NaSr5In4Ag2Au4 (R-3m), (10-11) surface plane / ML-r²SCAN / surface energy σ 0.59 J m⁻²
B6P (R-3m), (10-11) surface plane / ML-r²SCAN / surface energy σ 2.76 J m⁻²
ordered NiGe0.75Si0.25 (R3), (11-20) surface plane / ML-r²SCAN / surface energy σ 1.02 J m⁻²
Ba2Rh (P63mc), (10-11) surface plane / ML-r2SCAN+rVV10 / surface energy σ 0.41 J m⁻²